Formula; Symmetry; Functional; Formation energy with spin-orbit coupling [eV/atom]
W5Cr; Cmmm; ML-r2SCAN meta-GGA; 0.13